# Learned estimates of DFT results

Compound & Symmetry & Method & Interband part of Im ε(ω) at a photon energy of 5 eV \\
\hline
MgPdPtCu & F$\bar{4}$3m, no. 216 & ML-DFT-r2SCAN & 5.02 \\